Estimated by a model fitted to DFT

Formula  Method  Remark  Result
film of Al₃Sc (111) on FeB-structured TiB (210)  ML-predicted r²SCAN+rVV10  this method has passed no lab check, and failed one on pairs that react  ideal work of separation (W_sep) 3.42 J m-2
film of Fd3̄m ZrW₂ (110) on C2/c Bi₂Se₃O₁₀ (100)  ML-predicted r²SCAN+rVV10  this method failed a lab check: work of separation  separation work 4.69 J m-2
film of Pm3̄m Ni₃Si (111) on Fm3̄m Pb (100)  ML-predicted r²SCAN+rVV10  -  separation work 2 J m-2
film of Fm3̄m NdSe (100) on P6/mmm NbAu₂ (112̄0)  ML-predicted r²SCAN+rVV10  -  separation work 2.13 J m-2
film of I4/mcm Nb₅Ge₃ (110) on Cmcm NiB (010)  ML-predicted r²SCAN+rVV10  -  separation work 3.41 J m-2
film of Fm3̄m Ir (111) on F4̄3m GaAs (111)A  ML-predicted r²SCAN+rVV10  this method failed a lab check: work of separation  separation work 2.26 J m-2
P4/mbm V3B2(100) on P-421c Pd4S(100)  ML-predicted r²SCAN+rVV10  -  separation work 4.67 J m-2
film of R3̄m LaSb₅O₁₂ (101̄4) on P4₂/nmc ZrO₂ (100)  ML-predicted r²SCAN+rVV10  -  separation work 1.46 J m-2